Ta2O5 (C2/m), (101) surface
functional: ML-r²SCAN+rVV10
E_surf: 0.96 J/m²

HfSiO4 with a crystalline Cu metal gate
functional: ML-r2SCAN
remark: a learned potential made the glass; this method failed a lab check
eWF: 4.51 eV